{"formula": "amorphous SiO2-Li2O (molar ratio 87.6:12.4)", "xc": "ML-r2SCAN with HSE06's shift", "remark": "a learned potential made the glass; this method failed a lab check", "predicted E_Tauc [eV]": 7.2}
{"formula": "NaBe2AlPN7", "sg": "P63/mmc", "xc": "ML-r²SCAN", "average electron effective mass [m₀]": 0.6}
{"formula": "W3RuFeMg3O16", "sg": "P-1", "xc": "ML-r2SCAN+U", "bulk modulus [GPa]": 142}
{"formula": "Zn2P2S6 (zinc phosphorus trisulfide)", "sg": "R-3", "xc": "ML-HSE06", "high-frequency dielectric constant ε∞": 5.9}